Task: estimate the ML-HSE06 with spin–orbit coupling result for the interface of Si₀.₅₉₃₇₅Ge₀.₂₈₁₂₅Sn₀.₁₂₅ with Ge₀.₆₈₇₅Si₀.₃₁₂₅ on a (001) Si substrate (remark: this method failed a lab check).
Answer: VBO (Si₀.₅₉₃₇₅Ge₀.₂₈₁₂₅Sn₀.₁₂₅ − Si₀.₃₁₂₅Ge₀.₆₈₇₅) 0.00 eV

Q: What does ML-HSE06 with spin–orbit coupling give for the interface of In₀.₁₈₇₅Al₀.₃₁₂₅Ga₀.₅As with AlSb₀.₃₁₂₅As₀.₆₈₇₅ on a (001) InP substrate (remark: this method failed a lab check)?
A: The VBO (In₀.₁₈₇₅Al₀.₃₁₂₅Ga₀.₅As − AlAs₀.₆₈₇₅Sb₀.₃₁₂₅) is 0.07 eV.